Estimates, from a fitted model

Columns: ML-estimated fundamental gap [eV]; ML-estimated formation energy [eV/atom]
Te0.1O0.9 3.09, -0.08
Ag2ZnSn0.2Ge0.8S4 2.37, -0.48
orthorhombic Sr5Sn1.45Ge0.55P6 [#55] 1.04, -1.0
TaCsSi2O7 5.35, -3.0
Ba3Sn0.34Bi2.66Se8 0.84, -1.2
SiS1.4O0.6 4.83, -1.5
Cs3Sb0.7Bi1.3I9 1.85, -1.0
Br6Sn4S 2.63, -0.78
DyCl0.75Br2.25 5.01, -2.3
TiCu3Te4Ag 0.94, -0.35
Mg1.94In0.06Si 0.82, -0.21
Li3SeO4 5.14, -1.8
tetragonal NaScMo2O8 [#88] 3.87, -2.5
V2NaS4 0.47, -1.1
Ca0.8Sr0.2MgSiO4 7.27, -3.3
Ce8Y1.5Sc0.5S15 1.46, -2.4
GdTa0.9V0.1O4 4.81, -3.5
Ga4MnSe7 2.53, -0.78
GaCuSTe 1.81, -0.53
CeNb2BiO8 [I41/amd] 2.49, -2.8
tetragonal CuIn0.32Al0.68Se2 [#122] 1.89, -0.69
ZnAl2SrBa2O7 5.32, -3.1
Li2ZnSn0.92Si0.08Se4 1.97, -0.9
AgAlBa4Se6 2.65, -1.8